Estimated by a model fitted to DFT

tetragonal AuI (001) on top of cubic FeS₂ (100) / surrogate r2SCAN+rVV10 / work of separation W_sep 0.3 J/m^2
I4/mcm W5Si3(110) on Im-3m V(110) / surrogate r2SCAN+rVV10 / work of separation W_sep 5.25 J/m^2